Read every value below as a machine-learned estimate of what the stated method would give, not as a calculation or measurement. Some random noise has been added.

Within the ML-r²SCAN approximation, the relaxed work of adhesion for the Cd(0001)/LaOBr(001) (matlockite structure) interface after the addition of 1.2e15 Cl atoms per square centimetre (remark: not checked against measurements) takes the value about 0.1 J m⁻².
System: a layer of Bi(0001) on a substrate of Mo2N(100) (anti-anatase structure) with a sheet density of 2.2e14 H atoms per cm² sandwiched between them (remark: this method has passed no lab check, and failed one on pairs that react); functional: ML-r2SCAN+rVV10; relaxed work of separation (impurity left on the energetically preferred surface): 1.0 J m⁻².
Here the relaxed adhesion energy (work per area to split the interface, minimized over which surface keeps the impurity) for RuAl(110) bonded to VC(001) (rock salt structure) with 1.4e15 atoms/cm² of H in between (remark: not checked against measurements) is given by ML-r²SCAN as 0.5 J m⁻².
The ML-r²SCAN data give the impurity-modified work of separation for Na(110) deposited over a sheet density of 1.0e15 N atoms per cm² on TiSi2(001) (C54 structure) (remark: not checked against measurements) as 0.9 J m⁻².
Using ML-r2SCAN+rVV10, we find that the relaxed work of adhesion for MoSi2(001) (molybdenum disilicide structure) coated with Al(111), with S impurities at 9.8e14 cm⁻² at the boundary (remark: this method has passed no lab check, and failed one on pairs that react) is 0.8 J m⁻².
The short answer is that the ML-r2SCAN+rVV10 relaxed separation work (lower of the values for leaving the impurity on the film or on the substrate) for LiCl(001) (rock salt structure) covered first with C at a dose of 4.7e14 cm^-2 and then with Hf(0001) (remark: this method failed a lab check: a work of adhesion's change between two substrates) is 0.65 J m⁻².
For the Pb(111)/B-terminated TaB2(0001) (aluminium diboride structure) interface with 5.4e14 atoms/cm² of N (remark: this method has passed no lab check, and failed one on pairs that react), ML-r2SCAN+rVV10 gives the relaxed separation work (lower of the values for leaving the impurity on the film or on the substrate) as 1.17 J m⁻².
In the case of Pd(111) on Ti-terminated TiB2(0001) (aluminium diboride structure) with a sheet density of 5.4e14 F atoms per cm² where the two meet (remark: not checked against measurements), the relaxed film-substrate work of separation from ML-r²SCAN is 2.19 J m⁻².
